Fr2ThF7 (C2/c); ML-DFT-r2SCAN; K0 34.0 GPa
a-Te–Nb–O (18.7 at.% Te, 12.5 at.% Nb and 68.8 at.% O); ML-DFT-r2SCAN (remark: a learned potential made the glass); zero-frequency dielectric constant 26.1
Cs3YAc2S6 (C2/m); ML-r2SCAN+rVV10; effective hole mass 1.52 m0
amorphous Hf0.9Sr0.1O1.63N0.18/GaN gate stack; ML-r2SCAN with hybrid band edges (remark: a learned potential made the glass; this method failed a lab check); conduction band offset (barrier for electrons) 1.75 eV
V3Ta in contact with amorphous ZrO2, interfacial oxygen 2 nm⁻²; ML-DFT-r2SCAN (remark: a learned potential made the glass); rigid work of separation 3.87 J/m^2
Pd4Be7Cr (P-62m); ML-DFT-r2SCAN; modulus of rigidity (G) 79 GPa
RuF2Mg7 (103) (P4/mnc); ML-DFT-r2SCAN; γ_surf 0.87 J/m^2
Mg6NbSb2N9 (P-43m); ML-DFT-HSE06; predicted VBM–CBM gap 3.11 eV
LaCo2AlSi2 (P-1); ML-DFT-r2SCAN; modulus of rigidity (G) 71 GPa
BaCa2ZnSi2O8 (P-3), missing calcium atom (VCa); ML-DFT-HSE06 (remark: further charges may be stable); (-1/0) CTL above the VBM 0.89 eV
BaYAgTe2S (P-1); ML-r2SCAN+rVV10; predicted VBM–CBM gap 1.08 eV
HfGe/3C-SiC (110) stack; ML-DFT-r2SCAN; interfacial energy 2.12 J/m^2
Cu2Al2Te3O (C2); ML-DFT-r2SCAN; ion-clamped dielectric constant (r²SCAN) 8.1
Ba3Ho(BO3)3 (R-3); ML-DFT-r2SCAN; effective hole mass 9.7 m0
Rb2HgSe2 (C2/m), at 300 K; ML-r2SCAN+rVV10; lattice thermal conductivity κl in the absence of isotopic disorder 0.73 W m⁻¹ K⁻¹
cubic La (100) deposited on rhombohedral KErS2 (10-14), coincidence cell 2; ML-r2SCAN+rVV10 with HSE06 band edges (remark: this method failed a lab check; 4f levels left out); n-type Schottky barrier height 0.30 eV